formula	symmetry	case	functional	remark	result
AgIn₂O₆Sb	R3	(022̄1)-oriented surface, from the bulk band edges	ML-r2SCAN	-	ionization energy 6.32 eV
CHfSc	Pnma	-	ML-r2SCAN	-	formation energy -0.64 eV per atom
β-Ga₀.₇₅Al₁.₂₅O₃/β-Ga₁.₅Al₀.₅O₃ heterostructure grown on β-Al₁.₅Ga₀.₅O₃(001)	-	-	an ML model of a dielectric-dependent hybrid + spin-orbit coupling	this method failed a lab check	electron barrier from the first layer into the second -0.81 eV
O₄SbSn	Cmc2₁	-	ML-r2SCAN	-	electronic permittivity 4.84
A15 NiV₃	-	(221)-oriented surface	ML-r2SCAN	-	surface energy 2.96 J/m²
Mg10Ti6Nb3Cu6Si6	Pmmm	-	ML-r2SCAN	-	bulk modulus 97 GPa
amorphous TiWPt (atomic ratio Ti:W:Pt = 50:45:5)	-	-	ML-r2SCAN	a learned potential made the glass	density 11.75 g/cm³
Al₂Hf₂O₇ deposited on MoS₂ monolayer	-	-	ML-r2SCAN with hybrid band edges	a learned potential made the glass; this method failed a lab check	electron barrier 2.39 eV
MgMoO₄	P2/c	Sᵢ	an ML model of the study of a defect (r2SCAN, against HSE06's band edges)	further charges may be stable	defect's formation energy in mid-gap, under the growth that favours it 1.86 eV
fcc Rh	-	isolated Sc impurity	ML-r2SCAN	-	heat of solution from its element -2.36 eV
K2SnAs2S6	P-3	(0001) surface	ML-r2SCAN+rVV10	-	ionization energy 4.17 eV
AcRh6Sn4	Cm	(001) surface	ML-r2SCAN	-	adsorption energy of H by r2SCAN -0.83 eV
cubic LaPd₃(110)/cubic TaN(100)	-	-	ML-r2SCAN+rVV10	this method failed a lab check	work of separation 2.46 J/m²
Au₂Hf₂SrZn₃Zr	Amm2	(010)-oriented surface	ML-r2SCAN	-	surface energy 1.28 J/m²
GeNb₂O₁₀Rb₂Sr₂	Ccce	-	ML-r2SCAN	-	bulk modulus 89 GPa
amorphous GeSiTe (atomic ratio Ge:Si:Te = 28:29:43)	-	-	ML-r2SCAN+rVV10	a learned potential made the glass	density 4.66 g/cm³